ML estimates for real and hypothetical materials (not calculations):

formula & method & remark & result \\
\hline
InP/ZnS0.25Te0.75 on MgS0.5Se0.5(001) & ML-HSE06 + spin-orbit coupling & this method failed a lab check & conduction band offset E$_c$(ZnS$_{0.25}$Te$_{0.75}$) − E$_c$(InP) 0.72 eV \\
In$_{0.4375}$Ga$_{0.5625}$As$_{0.625}$P$_{0.375}$/Al$_x$Ga$_{1-x}$As (x = 0.1875) heterojunction, strained to GaAs (001) & ML-HSE06 + spin-orbit coupling & this method failed a lab check & conduction band offset E$_c$(Al$_{0.1875}$Ga$_{0.8125}$As) − E$_c$(In$_{0.4375}$Ga$_{0.5625}$As$_{0.625}$P$_{0.375}$) 0.27 eV \\
Zn$_x$Cd$_{1-x}$S (x = 0.3125)/In$_{0.5}$Ga$_{0.5}$As$_{0.6875}$P$_{0.3125}$ heterojunction, strained to AlAs$_{0.75}$P$_{0.25}$ (001) & ML-HSE06 + spin-orbit coupling & this method failed a lab check & conduction band offset E$_c$(In$_{0.5}$Ga$_{0.5}$As$_{0.6875}$P$_{0.3125}$) − E$_c$(Zn$_{0.3125}$Cd$_{0.6875}$S) 0.18 eV \\
InAs/In$_{0.625}$Al$_{0.3125}$Ga$_{0.0625}$As$_{0.8125}$Sb$_{0.1875}$ heterojunction, strained to GaAs$_{0.375}$Sb$_{0.625}$ (001) & ML-HSE06 + spin-orbit coupling & this method failed a lab check & conduction band offset E$_c$(In$_{0.625}$Al$_{0.3125}$Ga$_{0.0625}$As$_{0.8125}$Sb$_{0.1875}$) − E$_c$(InAs) 0.46 eV \\
Mg$_x$Zn$_{1-x}$O (x = 0.125)/Mg$_{0.1875}$Cd$_{0.1875}$Zn$_{0.625}$O heterojunction, strained to ZnO (10$\bar{1}$0) & ML-HSE06 + spin-orbit coupling & this method failed a lab check & conduction band offset E$_c$(Mg$_{0.1875}$Cd$_{0.1875}$Zn$_{0.625}$O) − E$_c$(Mg$_{0.125}$Zn$_{0.875}$O) -0.35 eV \\
In$_{0.3125}$Al$_{0.6875}$As$_{0.6875}$P$_{0.3125}$/Ge heterojunction, strained to In$_{0.25}$Al$_{0.75}$As (001) & ML-HSE06 + spin-orbit coupling & this method failed a lab check & conduction band offset E$_c$(Ge) − E$_c$(In$_{0.3125}$Al$_{0.6875}$As$_{0.6875}$P$_{0.3125}$) -0.38 eV \\
Al0.375Ga0.625N/Mg0.375Zn0.625O on Mg0.1875Zn0.8125O(10−10) & ML-HSE06 + spin-orbit coupling & this method failed a lab check & conduction band offset E$_c$(Mg$_{0.375}$Zn$_{0.625}$O) − E$_c$(Al$_{0.375}$Ga$_{0.625}$N) -0.22 eV \\
In0.5Ga0.5As/In0.1875Al0.1875Ga0.625As0.4375P0.5625 on InP(001) & ML-HSE06 + spin-orbit coupling & this method failed a lab check & conduction band offset E$_c$(In$_{0.1875}$Al$_{0.1875}$Ga$_{0.625}$As$_{0.4375}$P$_{0.5625}$) − E$_c$(In$_{0.5}$Ga$_{0.5}$As) 0.56 eV \\
Al$_x$Ga$_{1-x}$N (x = 0.6875)/In$_x$Al$_{1-x}$N (x = 0.25) heterojunction, strained to GaN (10$\bar{1}$0) & ML-HSE06 + spin-orbit coupling & this method failed a lab check & conduction band offset E$_c$(In$_{0.25}$Al$_{0.75}$N) − E$_c$(Al$_{0.6875}$Ga$_{0.3125}$N) -0.68 eV \\
Al$_x$Ga$_{1-x}$As (x = 0.5)/GaP heterojunction, strained to GaAs$_{0.75}$P$_{0.25}$ (001) & ML-HSE06 + spin-orbit coupling & this method failed a lab check & conduction band offset E$_c$(GaP) − E$_c$(Al$_{0.5}$Ga$_{0.5}$As) -0.24 eV \\
ZnS$_{0.25}$Se$_{0.25}$Te$_{0.5}$/Zn$_x$Mg$_{1-x}$S (x = 0.0625) heterojunction, strained to InAs (001) & ML-HSE06 + spin-orbit coupling & this method failed a lab check & conduction band offset E$_c$(Zn$_{0.0625}$Mg$_{0.9375}$S) − E$_c$(ZnS$_{0.25}$Se$_{0.25}$Te$_{0.5}$) 0.38 eV \\
Al0.0625Ga0.9375As0.8125P0.1875/Al0.3125Ga0.6875As on GaAs(001) & ML-HSE06 + spin-orbit coupling & this method failed a lab check & conduction band offset E$_c$(Al$_{0.3125}$Ga$_{0.6875}$As) − E$_c$(Al$_{0.0625}$Ga$_{0.9375}$As$_{0.8125}$P$_{0.1875}$) 0.11 eV \\
In$_x$Al$_{1-x}$As (x = 0.9375)/Al$_{0.125}$Ga$_{0.875}$As$_{0.25}$Sb$_{0.75}$ heterojunction, strained to GaSb (001) & ML-HSE06 + spin-orbit coupling & this method failed a lab check & conduction band offset E$_c$(Al$_{0.125}$Ga$_{0.875}$As$_{0.25}$Sb$_{0.75}$) − E$_c$(In$_{0.9375}$Al$_{0.0625}$As) 0.62 eV \\
InP/In$_{0.5}$Al$_{0.5}$As$_{0.25}$P$_{0.75}$ heterojunction, strained to In$_{0.125}$Al$_{0.875}$Sb (001) & ML-HSE06 + spin-orbit coupling & this method failed a lab check & conduction band offset E$_c$(In$_{0.5}$Al$_{0.5}$As$_{0.25}$P$_{0.75}$) − E$_c$(InP) 0.35 eV \\
In0.875Al0.125P/In0.6875Al0.3125As0.125P0.875 on GaSb(001) & ML-HSE06 + spin-orbit coupling & this method failed a lab check & conduction band offset E$_c$(In$_{0.6875}$Al$_{0.3125}$As$_{0.125}$P$_{0.875}$) − E$_c$(In$_{0.875}$Al$_{0.125}$P) 0.16 eV \\
Si$_{1-x}$Ge$_x$ (x = 0.75)/Cd$_x$Mg$_{1-x}$S (x = 0.625) heterojunction, strained to Si$_{0.75}$Ge$_{0.25}$ (001) & ML-HSE06 + spin-orbit coupling & this method failed a lab check & conduction band offset E$_c$(Cd$_{0.625}$Mg$_{0.375}$S) − E$_c$(Si$_{0.25}$Ge$_{0.75}$) -0.30 eV \\